At the ML-r2SCAN level, FeIrNbB metallic glass (atomic ratio Fe:Ir:Nb:B = 40:26:15:19) (remark: a learned potential made the glass; the modulus is about 15% above a fully relaxed glass's) shows an E-modulus of 164 GPa.
At the ML-HSE06 + SOC level, the GaSb0.6875P0.3125/Al0.9375In0.0625P interface grown on Ge0.875Sn0.125(110) (remark: this method failed a lab check) shows a conduction band offset (In0.0625Al0.9375P relative to GaP0.3125Sb0.6875) of -0.26 eV.
According to ML-r2SCAN, IrSn2 on an AlN(0001) substrate has an interface energy E_int of 2.21 J/m2.
At the ML-r²SCAN, quasi-harmonic to first order level, Ac2BaO4 (Fd-3m) shows a r2SCAN-calculated average linear thermal expansivity at T = 300 K of 6.2 ×10⁻⁶ K⁻¹.
According to ML-r2SCAN, AgNa3O6Ru2 (C2/m) has a hole effective mass of 5.1 m₀.
According to ML-HSE06, CuH12MoN2O9Pb3 (P-1) has a predicted band gap Eg of 3.89 eV.
At the ML-HSE06 level, BiTiS2 (P2/c) shows a predicted band gap Eg of 0.00 eV.
According to ML-r2SCAN, CuLaMg4 (P-62m) has a resistivity ρ at 300 K of 41.2 μΩ cm.
According to ML-HSE06, amorphous As44Sb17Te39 (remark: a learned potential made the glass) has a predicted bandgap without tail states of 1.30 eV.
According to ML-HSE06 with spin-orbit coupling, PdTe (P21/c) has a predicted band gap Eg of 0.00 eV.
At the ML-r²SCAN+rVV10 level, a-ZnInAsSe (atomic ratio Zn:In:As:Se = 34:9:20:37) (remark: a learned potential made the glass) shows a material density of 5.13 g/cm3.
At the ML-r²SCAN+rVV10 level, a-Si22.4B8.5Al4.6O64.5 (remark: a learned potential made the glass) shows a material density of 2.17 g/cm3.
At the ML-r²SCAN+rVV10 with HSE06 band edges level, a hexagonal Ta2GaC(0001)/rhombohedral CaSnF6(01-12) Schottky contact (remark: this method failed a lab check) shows an electron barrier height of 0.82 eV.
According to ML-r²SCAN with hybrid band edges, an a-La2O3/SiGe gate stack (remark: a learned potential made the glass; this method failed a lab check) has a conduction band offset (La2O3 relative to SiGe) of 2.15 eV.
According to ML-r2SCAN, a-GeTeSe (atomic ratio Ge:Te:Se = 39:9:52) (remark: a learned potential made the glass) has a static k value of 13.4.
According to ML-r²SCAN+rVV10, Ag2KTaTe4 (Ama2) has a hole effective mass of 0.72 m₀.